Surrogate-model predictions

Al2O3 (R-3c), I on interstitial sites carrying total charge -1, corundum; ML-r2SCAN; rate-limiting migration barrier: 1.58 eV
zinc-blende InP, C_P + V_P complex with charge -2; ML-predicted r2SCAN; migration barrier: 2.3 eV
β-Si3N4, Lu on Si's site next to a vacancy of N; estimated HSE06; binding energy for Lu_Si(-1) + v_N(+1) → Lu_Si–v_N(0): 2.61 eV
4H-SiC, first-neighbour pair formed by a single S atom replacing C and Ag at a site normally held by Si; ML-estimated HSE06; stabilization energy of the pair in Ag_Si(0) + S_C(+2) → Ag_Si–S_C(+2): 0.89 eV
quartz (SiO2) (P3221), F substituting for O as a nearest neighbour of one Cu atom in an interstitial position; estimated HSE06; pair binding energy for a Fermi level at the valence band's top: -1.83 eV
periclase (MgO), Sb_Mg-Se_O pair; ML-HSE06; association energy for Sb_Mg(-1) + Se_O(0) → Sb_Mg–Se_O(-1): 0.68 eV
HfZrO4 (Pc), indium on the hafnium site paired with potassium at a zirconium site, an ordered alloy; ML-predicted HSE06 (remark: shallow levels aren't counted); distance of the -2/-4 level below the conduction band: 3.54 eV
wurtzite AlN (P63mc), Ga on Al's site next to La on Al's site; estimated HSE06; reaction energy gain for Ga_Al(0) + La_Al(+1) → Ga_Al–La_Al(+1): 0.09 eV
monoclinic HfO2 (P21/c), Ag_Hf-Cu_i complex; estimated HSE06; binding energy when E_F lies at the host's own trapped hole's level: 0.1 eV
zinc-blende GaAs, Nb atom at an interstitial site in the 0 charge state; estimated r2SCAN; migration energy: 1.55 eV
monoclinic ZrO2, complex of a chromium interstitial and a lithium interstitial; ML-predicted HSE06 (remark: shallow levels aren't counted); ε(+1/0) − E_V: 4.56 eV
zinc-blende BN, Cl on N's site next to interstitial F; ML-HSE06; charge-conserving binding energy for Cl_N(0) + F_i(-1) → Cl_N–F_i(-1): 1.21 eV
bixbyite In2O3, complex of As in place of one O atom and Ga substituting for In; surrogate HSE06; binding energy (positive if they attract) (As_O(+3) + Ga_In(0) → As_O–Ga_In(+3)): 1.25 eV
anatase TiO2, Y-on-Ti substitution paired with an interstitial Mn atom at nearest-neighbour distance; ML-HSE06; association energy for Y_Ti(-1) + Mn_i(+3) → Y_Ti–Mn_i(+2): 0.41 eV
zinc-blende CdTe, substitutional boron on the cadmium sublattice paired with magnesium substituting for cadmium; ML-predicted HSE06; binding energy with the Fermi level at mid-gap: 0.08 eV
2H-MoS2, complex of substitutional La on the Mo sublattice and O at a S site; ML-HSE06 (remark: shallow levels aren't counted); energy of the 0/-1 transition above the valence band top: 0.31 eV
silicon, single Cl interstitial adjacent to interstitial Cr; ML-predicted HSE06; binding energy (positive if they attract) (Fermi level at mid-gap): 0.43 eV
α-Ge, Au_Ge-O_i pair; surrogate HSE06; defect-pair binding energy for Au_Ge(-1) + O_i(0) → Au_Ge–O_i(-1): 0.44 eV
ZrSiO4 (I41/amd), +1 state of Pt interstitial, zircon-type; ML-HSE06; migration enthalpy: 0.65 eV
wurtzite BeO, complex of a single Ge atom replacing Be and one Mg atom in place of a host Be atom at nearest-neighbour separation; estimated HSE06 (remark: shallow levels aren't counted); E(0/-2) − E_VBM: 7.95 eV
GeO2 (P3121), C migration by the vacancy mechanism, α-quartz, on O's site, paired with a vacancy of O, charge -2; surrogate r2SCAN; migration energy: 3.4 eV
diamond (C), substitutional O dopant next to vanadium in an interstitial position; estimated DFT-HSE06; complex binding energy for neutral pair from neutral constituents (isolated defects minus complex): 5.27 eV
hafnon (HfSiO4), H atom at an interstitial site beside a Nb atom occupying a Si site; surrogate HSE06; binding energy (positive if they attract) (Fermi level at the conduction band's bottom): 0.4 eV
CuAu-I ordered InGaAs2, germanium on the indium site paired with tellurium replacing an arsenic atom, an ordered alloy; estimated HSE06; fixed-charge binding energy (q = +2): -0.44 eV
InGaZnO4 (P2/m), nearest-neighbour pair of Mg substituting for Zn and an interstitial H atom, an ordered alloy; ML-predicted HSE06; binding energy (positive if they attract) (between neutral defects): 0.03 eV
wurtzite GaN (P63mc), interstitial C atom and the H interstitial side by side; estimated HSE06 (remark: shallow levels aren't counted); thermodynamic charge transition level (+1/0) from the valence band: 2.12 eV
bixbyite Y2O3, Ga substituting for Y next to Zn at an Y site; ML-HSE06; association energy for Ga_Y(-2) + Zn_Y(-1) → Ga_Y–Zn_Y(-3): 0 eV
AlAs, diffusing Ta interstitials carrying total charge -1, zinc-blende; ML-estimated r2SCAN; diffusion barrier: 1.91 eV